Estimated by a model fitted to DFT

sphalerite-type CdTe, Sc replacing a Cd atom beside a Br_Te substitution; estimated HSE06; binding energy in the neutral charge state 0.02 eV
bulk 2H-MoS2, nearest-neighbor pair of a fluorine interstitial and substitutional titanium on the molybdenum sublattice; estimated HSE06; binding energy of the -3 complex -0.66 eV